A fitted model's guesses for known or invented materials (not calculations)

When InGaP2(112) (P-4m2) [zincblende (110)] on a Rb2PtS2(013) (Immm) substrate, fit 3 is calculated with ML-r2SCAN+rVV10 with HSE06 band edges, the E_v(InGaP2) - E_v(Rb2PtS2) is 0.1 eV.

We ran ML-r2SCAN+rVV10 with HSE06 band edges on CdCN2(01-12) (R-3m) on a LaBO3(100) (Pnma) substrate and found that its E_v(CdCN2) - E_v(LaBO3) is 1.7 eV.